Estimated by a model fitted to DFT

ML-HSE predicts that a vacancy–copper defect pair (Vac_Sc–Cu_Sc) in C-type scandium oxide (remark: shallow levels aren't counted) has a transition level (3-/4-) below E_c of 3.11 eV.
surrogate HSE gives a lanthanum–gallium defect pair (La_B–Ga_B) in BN (boron nitride) in F4̄3m, no. 216 (remark: shallow levels aren't counted) an acceptor level (0/-) below E_c of 0.32 eV.
surrogate HSE predicts that a titanium–beryllium defect pair (Ti_Hf–Be_Hf) in o-hafnium oxide in Pca2₁, no. 29 (remark: shallow levels aren't counted) has a donor level (+/0) below E_c of 5.23 eV.
ML-predicted HSE predicts that a vacancy–indium defect pair (Vac_O–In_Zr) in zircon (ZrSiO₄) (remark: shallow levels aren't counted) has a transition level (-/3-) below E_c of 0.3 eV.
ML-predicted HSE predicts that a scandium–calcium defect pair (Sc_Si–Ca_Si) in β-silicon nitride (remark: shallow levels aren't counted) has a triple acceptor level (2-/3-) below E_c of 3.16 eV.
ML-estimated HSE predicts that a sodium–vacancy defect pair (Naᵢ–Vac_O) in α-quartz silica in P3₂21, no. 154 (remark: shallow levels aren't counted) has a donor level (+/0) below E_c of 1.75 eV.
ML-predicted HSE gives a fluorine–titanium defect pair (Fᵢ–Ti_W) in tungstenite (tungsten disulfide) in P6₃/mmc, no. 194 (remark: shallow levels aren't counted) a triple acceptor level (2-/3-) below E_c of 0.3 eV.
estimated HSE predicts that a sodium–nitrogen defect pair (Naᵢ–N_O) in hexagonal lanthanum oxide in P3̄m1, no. 164 (remark: shallow levels aren't counted) has a transition level (0/2-) below E_c of 0.1 eV.